Machine-learning estimates, not calculations

Pt₃Sn (111)–B-terminated aluminium diboride-structured HfB₂ (0001) interface / ML-r2SCAN+rVV10 (remark: this method has passed no lab check, and failed one on pairs that react) / work of separation: 3.5 J/m²
cubic Cu₃VS₄ (100) on top of cubic PrN (100) / ML-r2SCAN+rVV10 / work of separation: 1.3 J/m²
R-3m Y2C(10-14) on Pm-3m Sr3BiN(110) / ML-r2SCAN+rVV10 (remark: this method failed a lab check: work of separation) / work of separation: 0.7 J/m²
orthorhombic YGe (010) on top of rhombohedral NaHF₂ (011̄2) / ML-r2SCAN+rVV10 (remark: this method failed a lab check: work of separation) / work of separation: 0.6 J/m²
paraelectric BaAl₂O₄ (0001) on top of M-LiTa₃O₈ (010) / ML-r2SCAN+rVV10 / work of separation: 1.7 J/m²
hexagonal Zr (0001) on top of tetragonal V₃B₂ (100) / ML-r2SCAN+rVV10 / work of separation: 5.1 J/m²
Cd (0001)–zircon-structured HfSiO₄ (101) interface / ML-r2SCAN+rVV10 (remark: this method failed a lab check: a work of adhesion's change between two substrates) / work of separation: 0.8 J/m²
tetragonal SrGa₄ (112) on top of cubic HfRu (110) / ML-r2SCAN+rVV10 / work of separation: 2.7 J/m²
hexagonal WC (112̄0) on top of rhombohedral Ca₂AsI (0001) / ML-r2SCAN+rVV10 (remark: this method failed a lab check: work of separation) / work of separation: 0.4 J/m²
rhombohedral Y₂C (0001) on top of fcc Rh (111) / ML-r2SCAN+rVV10 / work of separation: 4.2 J/m²
tetragonal NbPd₃ (001) on top of tetragonal AcOCl (001) / ML-r2SCAN+rVV10 (remark: this method failed a lab check: work of separation) / work of separation: 0.8 J/m²
P213 OsSi(100) on P-421m BaS3(001) / ML-r2SCAN+rVV10 / work of separation: 2 J/m²